Compound; Space group; Method; Remark; Result
β-Al0.75In0.5Ga0.75O3/β-Ga2O3 heterojunction on β-Al0.25In0.25Ga1.5O3(010); -; an ML model of a dielectric-dependent hybrid+SOC; this method failed a lab check; conduction band discontinuity ΔEc (positive if higher in the second layer) 0.0 eV
Au2Ga3MgK4Cs2; I4/mmm; ML-r2SCAN; -; free-carrier plasma frequency 2.1 eV